Values estimated by a neural network for known or invented materials (not first-principles results).

[ML-r²SCAN+rVV10] cubic Ge(110)/monoclinic LaTaO4(100) stack (remark: this method failed a lab check): work of separation = 0.91 J/m²
[ML-r²SCAN+rVV10] R-3m RbDyO2(0001) on R-3m CdCN2(11-20) (remark: this method failed a lab check): work of separation = 0.30 J/m²
[ML-r²SCAN+rVV10] SnSe(010) [Cmcm]/hexagonal ZrB2(11-20) stack (remark: this method failed a lab check): work of separation = 1.89 J/m²
[ML-r²SCAN+rVV10] Fm-3m LiI(100) on Fm-3m CaF2(110) (remark: this method failed a lab check): work of separation = 0.53 J/m²
[ML-r²SCAN+rVV10] cubic ZnSe2(100)/tetragonal BaTiO3(110) stack (remark: this method failed a lab check): work of separation = 0.73 J/m²
[ML-r²SCAN+rVV10] orthorhombic BaTiO3(010)/hexagonal ZrB2(10-11) stack (remark: this method failed a lab check): work of separation = 1.84 J/m²
[ML-r²SCAN+rVV10] cubic ZnAl2O4(111)/orthorhombic Ta3N5(001) stack (remark: this method failed a lab check): work of separation = 3.20 J/m²
[ML-r²SCAN+rVV10] cubic RbF(100)/cubic Rb2O(110) stack, lattice match 3 (remark: this method failed a lab check): work of separation = 0.39 J/m²
[ML-r²SCAN+rVV10] cubic AgCl(100)/orthorhombic LaAsTe(001) stack, lattice match 2 (remark: this method failed a lab check): work of separation = 1.05 J/m²
[ML-r²SCAN+rVV10] F-43m BP(110) on R3m GeTe(11-20) (remark: this method failed a lab check): work of separation = 1.11 J/m²
[ML-r²SCAN+rVV10] hexagonal YbSi2(10-11)/tetragonal AlGaAs2(112) [zincblende (110)] stack (remark: this method failed a lab check): work of separation = 1.12 J/m²
[ML-r²SCAN+rVV10] R-3m AgScO2(0001) on R3m MoS2(0001) (remark: this method failed a lab check): work of separation = 0.93 J/m²
[ML-r²SCAN+rVV10] orthorhombic Cs2P3(001)/hexagonal MoS2(0001) stack, lattice match 2 (remark: this method failed a lab check): work of separation = 0.33 J/m²
[ML-r²SCAN+rVV10] Pm-3m Ti3AlC(100) on P63/mmc MoSe2(0001), fit 2 (remark: this method failed a lab check): work of separation = 1.08 J/m²
[ML-r²SCAN+rVV10] Pmc21 AlGaN2(100) [wurtzite (11-20)] on Fm-3m Cu(110), fit 3 (remark: this method failed a lab check): work of separation = 2.12 J/m²
[ML-r²SCAN+rVV10] Pnma NiGe(001) on P63/mmc InSe(0001) (remark: this method failed a lab check): work of separation = 0.43 J/m²